| Crystal | Space group | Method | Young's modulus (Y) [GPa] |
|---|---|---|---|
| Na2Tl3N3O10 | P21/c | ML-r2SCAN meta-GGA | 28.6 |
| MgSnS4 | Pnma, No. 62 | ML-r2SCAN+rVV10 | 57 |